Surrogate-model predictions

Formula, Functional, Remark, Work of separation [J/m²]
orthorhombic Rh2O3(100) with an orthorhombic IrGe(001) overlayer, surrogate r²SCAN+rVV10, this method failed a lab check: work of separation, 2.2
orthorhombic PdS2(001) with a cubic FeCo(110) overlayer, surrogate r²SCAN+rVV10, this method failed a lab check: work of separation, 1.81
TiO2(100) (P42/mnm) with an α-Ga(001) overlayer, surrogate r²SCAN+rVV10, this method failed a lab check: work of separation, 0.47
chalcopyrite CuAlTe2(110) with a tetragonal V3B2(201) overlayer, surrogate r²SCAN+rVV10, this method failed a lab check: work of separation, 2.18
defect chalcopyrite ZnAl2Te4(100) with an orthorhombic BaCeO3(010) overlayer, surrogate r²SCAN+rVV10, -, 0.47
film of Co(0001) on TiSi-terminated Ti5Si3(0001), surrogate r²SCAN+rVV10, "this method has passed no lab check, and failed one on pairs that react", 4.11
CsCl-type NdCd(110) with a cubic Pd16S7(110) overlayer, surrogate r²SCAN+rVV10, -, 3.34
cubic PbTe(100) with a tetragonal MnF2(100) overlayer, surrogate r²SCAN+rVV10, -, 0.31
orthorhombic CaCl2(110) with an α-BaCu2S2(001) overlayer, surrogate r²SCAN+rVV10, -, 0.84
Fm-3m Cu(100) on R-3m LiPb(10-11), surrogate r²SCAN+rVV10, -, 1.95
half-Heusler YPtSb(110) with a tetragonal HfH2(112) overlayer, surrogate r²SCAN+rVV10, this method failed a lab check: work of separation, 2.57
tetragonal AgAuF4(100) with a cubic ZnS(100) overlayer, surrogate r²SCAN+rVV10, -, 0.73